Y2FeSbO7 [Imma], at 300 K; ML-r²SCAN+U; ω at 50% κ_ph accumulation 65.8 1/cm
HfTa₇Ni₈Ge₈ [F-43m, #216], 300 K; ML-r2SCAN meta-GGA; ω at 50% κ_ph accumulation 53.7 1/cm
La₃LuO₆ [Cmmm, #65], 300 K; ML-r2SCAN meta-GGA; ω at 50% κ_ph accumulation 47.4 1/cm
NaAlSeS [C2], at 300 K; ML-r²SCAN+rVV10; ω at 50% κ_ph accumulation 42.0 1/cm
CuAl2AsS2 [I-4m2], at 300 K; ML-r2SCAN meta-GGA; ω at 50% κ_ph accumulation 45.4 1/cm
PtAl₄O₇ [Cmcm, #63], 300 K; ML-r²SCAN+U; ω at 50% κ_ph accumulation 72.0 1/cm
ZnMnGa4Se8 [C2], at 300 K; ML-r²SCAN+rVV10; ω at 50% κ_ph accumulation 36.9 1/cm
Ca₃Si₂SnO₉ [P2₁, #4], 300 K; ML-r2SCAN meta-GGA; ω at 50% κ_ph accumulation 56.8 1/cm